Surrogate-model predictions for real and hypothetical materials (not simulated directly).

We ran ML-r2SCAN with HSE06's shift on amorphous Zr$_{0.9}$Ti$_{0.1}$O$_{x}$N$_{y}$ (N/(N+O) = 0.05) (remark: a learned potential made the glass; this method failed a lab check) and found that its estimated Tauc optical gap is 4.03 eV.